Rough figures, taken from calculations and perturbed at random

Q: What does approximate r2SCAN meta-GGA give for the Cl–vacancy pair moving on the O sublattice in wurtzite beryllium monoxide in P6$_{3}$mc (q = +3) (remark: The guest and the vacancy have formal charges of one sign, so they may repel, and be kept together only by the definition)?
A: The ΔE$_{m}$ for migration in the (0 0 1) plane is 1.89 eV.